ML-r²SCAN+rVV10 with HSE06 band edges predicts that a tantalum diselenide contact to platinum diselenide monolayer (remark: this method failed a lab check) has an n-type barrier height of 1.29 eV.
ML-r2SCAN gives Sr4AlTaO8 (P312) (remark: without LO-TO splitting) a maximum zone-center phonon frequency (no LO-TO splitting) of 803 cm^-1.
ML-r²SCAN+rVV10 gives a-SiO2-TiO2-CaO (molar ratio 45:29:26) (remark: a learned potential made the glass) a ρ of 2.95 g/cm^3.
ML-r2SCAN gives amorphous silica covered by V3Rh (remark: a learned potential made the glass) an unrelaxed W_sep of 1.83 J m⁻².
ML-r²SCAN+rVV10 with HSE06 band edges predicts that the interface between ruthenium aluminide (110) and calcium titanate (100) has an n-type barrier height of 0.19 eV.
ML-r2SCAN predicts that Zr5V3Mo2Pd (Cmmm) has a predicted energy gap of 0.00 eV.
ML-r2SCAN predicts that an amorphous SiO2/HfO2 stack with a layer of cerium oxide (remark: a learned potential made the glass; this method failed a lab check; the HfO2 is largely crystalline) has a ΔV_th of -0.486 V.
ML-r2SCAN gives IrZnP (Fdd2) a modulus of rigidity of 62 GPa.
ML-r2SCAN gives the (111) surface plane of face-centered cubic zinc metal an E_ads(F) from r2SCAN of -0.47 eV.
ML-r2SCAN predicts that the (001) surface plane of RhAu3 (I4/mmm, #139) has a *H2O adsorption energy ΔE from r2SCAN of -0.22 eV.
ML-r2SCAN predicts that CsNaBaI3Br (Pnma, #62) has an electronic contribution to the dielectric constant from r2SCAN of 3.11.
ML-r2SCAN predicts that Mg2SiO4 (I4/mmm) (at 300 K) has a κ_lat without phonon-isotope scattering of 18.5 W/mK.